| Compound | Theory | Energy per unit interface area [J m-2] |
|---|---|---|
| Si(110) covered by V₃Pt | ML-r2SCAN meta-GGA | 0.44 |
| BeTe(001) covered by Eu | ML-r2SCAN meta-GGA | -3.10 |
| c-BN(110) covered by IrSi | ML-r2SCAN meta-GGA | 3.90 |
| Si(110) covered by Ca₂In, with O segregation | ML-r2SCAN meta-GGA | -1.27 |
| BP(110) covered by Ni₂In | ML-r2SCAN meta-GGA | 0.99 |
| diamond(111) covered by YPb₂ | ML-r2SCAN meta-GGA | 2.92 |
| GaN(0001) covered by La₂Sb | ML-r2SCAN meta-GGA | 0.50 |
| Hf2Au on InAlP2(001) | ML-r2SCAN meta-GGA | 0.02 |
| CdZnTe₂(110) covered by ZrC | ML-r2SCAN meta-GGA | 0.71 |
| AuCu3 on Si(001) | ML-r2SCAN meta-GGA | 0.76 |
| ZnS(110) covered by HfH₂ | ML-r2SCAN meta-GGA | 0.33 |
| AlAs(110) covered by NiSi | ML-r2SCAN meta-GGA | 1.42 |
| InAlP₂(001) covered by WSi₂ | ML-r2SCAN meta-GGA | 1.89 |
| O-terminated diamond(001) covered by Mg | ML-r2SCAN meta-GGA | -5.46 |
| GaN(0001) covered by TiIr | ML-r2SCAN meta-GGA | 0.30 |
| InAlAs₂(110) covered by Zr | ML-r2SCAN meta-GGA | -1.23 |
| N-terminated diamond(001) covered by ScZn₁₂ | ML-r2SCAN meta-GGA | 2.64 |
| ZnO(0001) covered by IrSn | ML-r2SCAN meta-GGA | 1.12 |
| β-Ga₂O₃(100) covered by OsO₂ | ML-r2SCAN meta-GGA | 1.05 |
| AuPb2 on AlP(110) | ML-r2SCAN meta-GGA | 0.96 |
| Zr3In on c-BN(001) | ML-r2SCAN meta-GGA | 2.04 |
| ZnS(001) covered by HfOs | ML-r2SCAN meta-GGA | 0.68 |
| TiGe2 on c-BN(001) | ML-r2SCAN meta-GGA | 2.89 |
| Ga₂AsSb(001) covered by WN | ML-r2SCAN meta-GGA | -1.02 |
| SiGe(001) covered by Nb₃In | ML-r2SCAN meta-GGA | 0.34 |
| β-Ga₂O₃(010) covered by VPd₃ | ML-r2SCAN meta-GGA | 1.23 |
| CdZnTe₂(110) covered by C₄₉-TiSi₂ | ML-r2SCAN meta-GGA | 1.00 |
| c-BN(001) covered by ZrIr₃ | ML-r2SCAN meta-GGA | 3.76 |
| Ca5Si3 on diamond(001) | ML-r2SCAN meta-GGA | 3.74 |
| Si(111) covered by ErAu, with Zr segregation | ML-r2SCAN meta-GGA | 0.09 |
| PtIn2 on O-terminated diamond(001) | ML-r2SCAN meta-GGA | -1.48 |
| Si(111) covered by Ru₂P | ML-r2SCAN meta-GGA | 0.08 |